Estimated by a model fitted to DFT

ML-r2SCAN+rVV10 predicts that an AgCl(100)/cubic ZnS(110) junction has a work of separation per unit area of 0.47 J m-2.
ML-r2SCAN+rVV10 gives a Bi(0001)/V3Sn(111) junction a work of separation per unit area of 1.96 J m-2.
ML-r2SCAN+rVV10 predicts that Pnnm OsP2(010) on P2/c Lu2WO6(001) has a work of separation per unit area of 1.32 J m-2.
ML-r2SCAN+rVV10 gives a V2MoO8(010)/CaCN2(01-12) junction a work of separation per unit area of 1.14 J m-2.
ML-r2SCAN+rVV10 gives a HfN(100)/Co2Si(100) junction a work of separation per unit area of 4.37 J m-2.
ML-r2SCAN+rVV10 gives a Ba3SnO(110)/KTaO3(110) junction (remark: this method failed a lab check: work of separation) a work of separation per unit area of 0.89 J m-2.
ML-r2SCAN+rVV10 predicts that P-421m BaS3(100) on Fm-3m MgSe(100) has a work of separation per unit area of 0.38 J m-2.
ML-r2SCAN+rVV10 predicts that a Nb2B3(010)/Ti2Se(100) junction has a work of separation per unit area of 3.29 J m-2.
ML-r2SCAN+rVV10 gives Fm-3m CeO2(110) on Fm-3m PbTe(100) a work of separation per unit area of 0.6 J m-2.
ML-r2SCAN+rVV10 predicts that an Al(111)/Ta2B(101) junction has a work of separation per unit area of 3.85 J m-2.
ML-r2SCAN+rVV10 gives a SrSn(010)/V2C(010) junction a work of separation per unit area of 1.99 J m-2.
ML-r2SCAN+rVV10 gives a Hf5Te4(110)/TiRu(110) junction a work of separation per unit area of 2.35 J m-2.
ML-r2SCAN+rVV10 gives R-3m Bi4Se3(0001) on P-3m1 Nd2O3(01-11) (remark: this method failed a lab check: work of separation) a work of separation per unit area of 0.51 J m-2.
ML-r2SCAN+rVV10 predicts that a MoGe2(001)/V2MoO8(010) junction (remark: this method failed a lab check: work of separation) has a work of separation per unit area of 2.08 J m-2.
ML-r2SCAN+rVV10 gives Im-3m W(110) on P21/m MoTe2(001) a work of separation per unit area of 1.64 J m-2.
ML-r2SCAN+rVV10 predicts that a ZrSi2(001)/Ag(111) junction has a work of separation per unit area of 2 J m-2.
ML-r2SCAN+rVV10 gives a body-centered cubic W(110)/SrTe(100) junction (remark: this method failed a lab check: work of separation) a work of separation per unit area of 1.2 J m-2.
ML-r2SCAN+rVV10 predicts that Au(001) on Ti-ended Ti2GaC(0001) (211 MAX structure) (remark: this method has passed no lab check, and failed one on pairs that react) has an interface separation energy of 4.53 J m-2.
ML-r2SCAN+rVV10 gives an Au(111)/RuAl(111) junction a work of separation per unit area of 3.24 J m-2.
ML-r2SCAN+rVV10 predicts that a Pd3Sn(111)/monoclinic MoO2(010) junction has a work of separation per unit area of 1.19 J m-2.
ML-r2SCAN+rVV10 predicts that a Sb2Te(0001)/TlAgTe(001) junction (remark: this method failed a lab check: work of separation) has a work of separation per unit area of 0.24 J m-2.
ML-r2SCAN+rVV10 predicts that a ZrRh3(100)/NbRh3(110) junction has a work of separation per unit area of 5.19 J m-2.
ML-r2SCAN+rVV10 gives a TbMg(111)/Pd(100) junction a work of separation per unit area of 4.09 J m-2.
ML-r2SCAN+rVV10 predicts that a hexagonal Co(10-11)/BaPd(111) junction has a work of separation per unit area of 2.05 J m-2.
ML-r2SCAN+rVV10 gives a CaIn2P2(10-10)/PbS(110) junction a work of separation per unit area of 0.56 J m-2.
ML-r2SCAN+rVV10 predicts that an YCo5(0001)/ZrS(001) junction has a work of separation per unit area of 2.06 J m-2.
ML-r2SCAN+rVV10 predicts that a Na4OI2(001)/SrTe(100) junction has a work of separation per unit area of 0.51 J m-2.
ML-r2SCAN+rVV10 predicts that an orthorhombic CaSnO3(100)/LaTaO4(001) junction has a work of separation per unit area of 1.65 J m-2.
ML-r2SCAN+rVV10 predicts that an YH2(111)/ZrN(100) junction has a work of separation per unit area of 1.73 J m-2.
ML-r2SCAN+rVV10 gives Pbcn W2C(101) on I-42d AgGaTe2(101) (remark: this method failed a lab check: work of separation) a work of separation per unit area of 2.44 J m-2.
ML-r2SCAN+rVV10 predicts that a WP2(010)/Cu(111) junction has a work of separation per unit area of 2.23 J m-2.
ML-r2SCAN+rVV10 gives an In(110)/YB2(11-20) junction a work of separation per unit area of 2.05 J m-2.